Surrogate-model predictions

ML-r2SCAN+rVV10 gives SrS(100) (Fm-3m) deposited on AgAlO<sub>2</sub>(10-10) (P6<sub>3</sub>/mmc) a work of separation W<sub>sep</sub> of 0.56 J/m2.

ML-r2SCAN+rVV10 predicts that Fm-3m Co(110) on P6/mmm LaCu2(10-11) has a work of separation W<sub>sep</sub> of 3.06 J/m2.

ML-r2SCAN+rVV10 gives P4/mmm CoPt(100) on P-3m1 PtSe2(0001) a work of separation W<sub>sep</sub> of 1.76 J/m2.

ML-r2SCAN+rVV10 predicts that LuTaO<sub>4</sub>(010) (P2/c) deposited on PbTi<sub>3</sub>O<sub>7</sub>(001) (P2<sub>1</sub>/m) has a work of separation W<sub>sep</sub> of 1 J/m2.

ML-r2SCAN+rVV10 gives Co<sub>2</sub>AlSi<sub>2</sub>(0001) (P-3m1) deposited on PdGe(111) (Pnma) a work of separation W<sub>sep</sub> of 2.39 J/m2.

ML-r2SCAN+rVV10 gives P-3m1 Mg3Sb2(01-11) on R-3m KNdTe2(10-11) a work of separation W<sub>sep</sub> of 0.68 J/m2.

ML-r2SCAN+rVV10 gives FeSn(10-10) (P6/mmm) deposited on CaCd<sub>2</sub>As<sub>2</sub>(10-11) (P-3m1) (remark: this method failed a lab check: work of separation) a work of separation W<sub>sep</sub> of 0.84 J/m2.

ML-r2SCAN+rVV10 predicts that I4/mmm VNi3(101) on P-6m2 ZrTe(11-20) has a work of separation W<sub>sep</sub> of 3.06 J/m2.

ML-r2SCAN+rVV10 gives C2/m Nb6C5(110) on P63/mmc TiSe(10-10) a work of separation W<sub>sep</sub> of 2.18 J/m2.

ML-r2SCAN+rVV10 gives Sr<sub>2</sub>Sn(100) (Pnma) deposited on HfZrO<sub>4</sub>(001) (P-1) [baddeleyite (001)] a work of separation W<sub>sep</sub> of 1.11 J/m2.

ML-r2SCAN+rVV10 gives Hf(10-10) (P6<sub>3</sub>/mmc) deposited on NiSb(10-10) (P6<sub>3</sub>/mmc) a work of separation W<sub>sep</sub> of 3.36 J/m2.

ML-r2SCAN+rVV10 predicts that Nb<sub>5</sub>Se<sub>4</sub>(110) (I4/m) deposited on Y<sub>2</sub>Ge<sub>2</sub>O<sub>7</sub>(001) (P4<sub>3</sub>2<sub>1</sub>2) (remark: this method failed a lab check: work of separation) has a work of separation W<sub>sep</sub> of 0.92 J/m2.

ML-r2SCAN+rVV10 gives NdHg(110) (Pm-3m) deposited on HfIr<sub>3</sub>(100) (Pm-3m) a work of separation W<sub>sep</sub> of 3.73 J/m2.

ML-r2SCAN+rVV10 predicts that ZnF<sub>2</sub>(100) (P4<sub>2</sub>/mnm) deposited on ZnSnP<sub>2</sub>(110) (I-42d) has a work of separation W<sub>sep</sub> of 0.83 J/m2.

ML-r2SCAN+rVV10 predicts that Al(110) (Fm-3m) deposited on ThTe(100) (Pm-3m) has a work of separation W<sub>sep</sub> of 2.67 J/m2.

ML-r2SCAN+rVV10 gives the Ti-terminated 211 MAX-type Ti<sub>2</sub>SnC(0001)–Ca(001) interface (remark: this method has passed no lab check, and failed one on pairs that react) a work of separation W<sub>sep</sub> of 1.98 J/m2.

ML-r2SCAN+rVV10 gives AuZn(110) (Pm-3m) deposited on Sr<sub>2</sub>SnS<sub>4</sub>(010) (Ama2) (remark: this method failed a lab check: work of separation) a work of separation W<sub>sep</sub> of 0.65 J/m2.

ML-r2SCAN+rVV10 gives Cs(111) (Im-3m) deposited on V<sub>8</sub>N(100) (P4<sub>2</sub>/mnm) a work of separation W<sub>sep</sub> of 0.8 J/m2.

ML-r2SCAN+rVV10 gives R-3m RbErO2(10-14) on Ibam Ba2ZnBi2(010) a work of separation W<sub>sep</sub> of 0.58 J/m2.

ML-r2SCAN+rVV10 predicts that Ru<sub>5</sub>Si<sub>3</sub>(110) (Pbam) deposited on CuInS<sub>2</sub>(110) (I-42d) (remark: this method failed a lab check: work of separation) has a work of separation W<sub>sep</sub> of 2.21 J/m2.

ML-r2SCAN+rVV10 predicts that TiRu(111) (Pm-3m) deposited on AgCuS(001) (Cmcm) (remark: this method failed a lab check: work of separation) has a work of separation W<sub>sep</sub> of 3.22 J/m2.

ML-r2SCAN+rVV10 gives Ta<sub>3</sub>B<sub>2</sub>(110) (P4/mbm) deposited on Ta(110) (Im-3m) a work of separation W<sub>sep</sub> of 5.98 J/m2.

ML-r2SCAN+rVV10 predicts that Mo<sub>2</sub>C(101) (Pbcn) deposited on NiSb(0001) (P6<sub>3</sub>/mmc) has a work of separation W<sub>sep</sub> of 4.1 J/m2.

ML-r2SCAN+rVV10 gives Pm-3m SrHg(100) on Pm-3m VTc(110) a work of separation W<sub>sep</sub> of 2.38 J/m2.